{"formula": "Pb(111) on MoO3(100) (molybdite structure)", "xc": "ML-r²SCAN+rVV10", "remark": "this method failed a lab check", "W_sep [J/m²]": 0.6}
{"formula": "Bi(0001) on Nb2C(01−12) (anti-CdI2 structure)", "xc": "ML-r²SCAN+rVV10", "remark": "this method failed a lab check", "W_sep [J/m²]": 2.1}
{"formula": "CoAl(110) on InTaO4(010) (wolframite structure)", "xc": "ML-r²SCAN+rVV10", "remark": "this method failed a lab check", "W_sep [J/m²]": 1.7}
{"formula": "Fe(110) coating on baddeleyite-structured HfO₂(001)", "xc": "ML-r²SCAN+rVV10", "remark": "this method failed a lab check", "W_sep [J/m²]": 1.9}
{"formula": "CuAu(101) coating on GaN(112̄0)", "xc": "ML-r²SCAN+rVV10", "remark": "this method failed a lab check", "W_sep [J/m²]": 1.6}
{"formula": "Pt₃Sn(111) coating on Sr-terminated SrMoO₃(001)", "xc": "ML-r²SCAN+rVV10", "remark": "this method failed a lab check", "W_sep [J/m²]": 1.6}
{"formula": "Cu(001) on ZrSi2(001) (C49 structure)", "xc": "ML-r²SCAN+rVV10", "remark": "this method failed a lab check", "W_sep [J/m²]": 3.0}
{"formula": "RuAl(110) on NaTaO3(010) (orthorhombic perovskite structure)", "xc": "ML-r²SCAN+rVV10", "remark": "this method failed a lab check", "W_sep [J/m²]": 0.7}
{"formula": "Ru(0001) on LaB6(111) (calcium hexaboride structure)", "xc": "ML-r²SCAN+rVV10", "remark": "this method failed a lab check", "W_sep [J/m²]": 3.1}
{"formula": "Ru(0001) on MoC(10−11) (tungsten carbide structure)", "xc": "ML-r²SCAN+rVV10", "remark": "this method failed a lab check", "W_sep [J/m²]": 4.6}
{"formula": "Nb(110) on Sc2O3(110) (bixbyite structure)", "xc": "ML-r²SCAN+rVV10", "remark": "this method failed a lab check", "W_sep [J/m²]": 1.7}
{"formula": "Pb(001) on Ta2O5(111) (B-type pentoxide structure)", "xc": "ML-r²SCAN+rVV10", "remark": "this method failed a lab check", "W_sep [J/m²]": 0.4}
{"formula": "Fe(110) coating on CoSi(001)", "xc": "ML-r²SCAN+rVV10", "remark": "this method failed a lab check", "W_sep [J/m²]": 4.1}
{"formula": "CuZn(110) coating on TiAl-terminated Ti₃AlC(001)", "xc": "ML-r²SCAN+rVV10", "remark": "this method failed a lab check", "W_sep [J/m²]": 2.8}
{"formula": "Ca(111) on Al2O3(11−20) (corundum structure)", "xc": "ML-r²SCAN+rVV10", "remark": "this method failed a lab check", "W_sep [J/m²]": 1.6}
{"formula": "Ag(001) coating on layered boron nitride-structured BN(0001)", "xc": "ML-r²SCAN+rVV10", "remark": "this method failed a lab check", "W_sep [J/m²]": 0.4}
{"formula": "Rh(001) coating on Mo₂B(101)", "xc": "ML-r²SCAN+rVV10", "remark": "this method failed a lab check", "W_sep [J/m²]": 5.5}
{"formula": "Ru(0001) coating on LiF(001)", "xc": "ML-r²SCAN+rVV10", "remark": "this method failed a lab check", "W_sep [J/m²]": 0.4}
{"formula": "Sb(0001) on VSi-ended V3Si(001) (A15 structure)", "xc": "ML-r²SCAN+rVV10", "remark": "this method failed a lab check", "W_sep [J/m²]": 1.9}
{"formula": "Hf(0001) on Pd2Si(11−21) (Fe2P structure)", "xc": "ML-r²SCAN+rVV10", "remark": "this method failed a lab check", "W_sep [J/m²]": 4.0}
{"formula": "Au(111) coating on Li₂CO₃(001)", "xc": "ML-r²SCAN+rVV10", "remark": "this method failed a lab check", "W_sep [J/m²]": 0.4}
{"formula": "Ga(010) coating on Ti-terminated Ti₂SnC(0001)", "xc": "ML-r²SCAN+rVV10", "remark": "this method failed a lab check", "W_sep [J/m²]": 3.7}
{"formula": "AgMg(110) coating on Ta₂O₅(100)", "xc": "ML-r²SCAN+rVV10", "remark": "this method failed a lab check", "W_sep [J/m²]": 1.0}
{"formula": "Tl(0001) coating on Mg-terminated KMgF₃(001)", "xc": "ML-r²SCAN+rVV10", "remark": "this method failed a lab check", "W_sep [J/m²]": 0.3}